Surrogate-model predictions for possibly hypothetical materials (not first-principles results):

1. La2CdS4(111) (space group #227): ML-r2SCAN surface energy 0.6 J/m²